scandium sesquiselenide (Sc2Se3) (Fddd), Cl_i | an ML model of the study of a defect (r²SCAN, against HSE06's band edges) (remark: further charges may be stable) | defect's formation energy in mid-gap, under the growth that favours it 2.30 eV
Cu2MgSiSe4 (I-42m), V_Si, optimal growth conditions for forming the defect | ML-r²SCAN+rVV10 with HSE06 band edges (remark: further charges may be stable) | formation energy with Fermi level in mid gap 3.10 eV
Nb2Pd3Se8 (Pbam), I on Se's site, in the growth that favours it most | ML-r²SCAN+rVV10 with HSE06 band edges (remark: further charges may be stable) | formation energy with Fermi level in mid gap 0.90 eV
BaSnS3 (Pnma), La_Ba, optimal growth conditions for forming the defect | ML-r²SCAN+rVV10 with HSE06 band edges (remark: further charges may be stable) | formation energy with Fermi level in mid gap -0.39 eV
LiSr2ReO6 (I4/m), interstitial H | an ML model of the study of a defect (r²SCAN, against HSE06's band edges) (remark: further charges may be stable) | defect's formation energy in mid-gap, under the growth that favours it -0.32 eV
CaPtH6 (P63mc), N_H, optimal growth conditions for forming the defect | ML-r²SCAN with HSE06 band edges (remark: further charges may be stable) | formation energy with Fermi level in mid gap 2.20 eV
ordered InAs0.75P0.25 (Pmm2), H_i | an ML model of the study of a defect (r²SCAN+rVV10, against HSE06's band edges) (remark: further charges may be stable) | defect's formation energy in mid-gap, under the growth that favours it 1.38 eV
Sc3Al5O12 (Ia-3d), Al_i, optimal growth conditions for forming the defect | ML-r²SCAN with HSE06 band edges (remark: further charges may be stable) | formation energy with Fermi level in mid gap 0.52 eV
rubidium fluoroborate (RbBF4) (Pnma), Na_i, optimal growth conditions for forming the defect | ML-r²SCAN with HSE06 band edges (remark: further charges may be stable) | formation energy with Fermi level in mid gap -0.66 eV
yttrium metaborate (YB3O6) (Ibam), Be_B, optimal growth conditions for forming the defect | ML-r²SCAN with HSE06 band edges (remark: further charges may be stable) | formation energy with Fermi level in mid gap -0.49 eV
Y2Hf3Al2O12 (P61), V_Al, optimal growth conditions for forming the defect | ML-r²SCAN with HSE06 band edges (remark: further charges may be stable) | formation energy with Fermi level in mid gap 2.08 eV
RuTa2O7 (Pnna), Ba_O, optimal growth conditions for forming the defect | ML-r²SCAN with HSE06 band edges (remark: further charges may be stable) | formation energy with Fermi level in mid gap 4.39 eV
MgZr4O9 (C2/m), Li_Mg, optimal growth conditions for forming the defect | ML-r²SCAN with HSE06 band edges (remark: further charges may be stable) | formation energy with Fermi level in mid gap 0.21 eV
indium sesquitelluride (In2Te3) (Fddd), Li_i | an ML model of the study of a defect (r²SCAN, against HSE06's band edges) (remark: further charges may be stable) | defect's formation energy in mid-gap, under the growth that favours it -0.20 eV
HfZrO4 (P21), F on O's site | an ML model of the study of a defect (r²SCAN, against HSE06's band edges) (remark: further charges may be stable) | defect's formation energy in mid-gap, under the growth that favours it -1.46 eV
GeN2 (Pa-3), Li_Ge | an ML model of the study of a defect (r²SCAN, against HSE06's band edges, with one trapped carrier's self-interaction removed) (remark: further charges may be stable) | defect's formation energy in mid-gap, under the growth that favours it 0.64 eV
CaCuAs (P63/mmc), Mg_Cu, optimal growth conditions for forming the defect | ML-r²SCAN with HSE06 band edges (remark: further charges may be stable) | formation energy with Fermi level in mid gap 1.51 eV
TlAg3HfTe4 (P-43m), Sn_Te, optimal growth conditions for forming the defect | ML-r²SCAN+rVV10 with HSE06 band edges (remark: further charges may be stable) | formation energy with Fermi level in mid gap 2.21 eV
monocalcium dialuminate (CaAl4O7) (Pmn21), V_O, optimal growth conditions for forming the defect | ML-r²SCAN with HSE06 band edges (remark: further charges may be stable) | formation energy with Fermi level in mid gap -0.16 eV
Sr2Tl6O11 (Pnnm), S_i | an ML model of the study of a defect (r²SCAN, against HSE06's band edges) (remark: further charges may be stable) | defect's formation energy in mid-gap, under the growth that favours it 0.92 eV
Al2Si2O7 (C2/c), N_O, optimal growth conditions for forming the defect | ML-r²SCAN with HSE06 band edges (remark: further charges may be stable) | formation energy with Fermi level in mid gap 1.88 eV
Ba6Al3Bi3Te10Se5 (Cmc21), Bi vacancy, in the growth that favours it most | ML-r²SCAN+rVV10 with HSE06 band edges (remark: further charges may be stable) | formation energy with Fermi level in mid gap 1.17 eV
Ba3Ti2O7 (Fmm2), La_Ti, optimal growth conditions for forming the defect | ML-r²SCAN with HSE06 band edges (remark: further charges may be stable) | formation energy with Fermi level in mid gap 2.01 eV
diberyllium carbide (Be2C) (Fm-3m), Li_Be, optimal growth conditions for forming the defect | ML-r²SCAN with HSE06 band edges (remark: further charges may be stable) | formation energy with Fermi level in mid gap 0.37 eV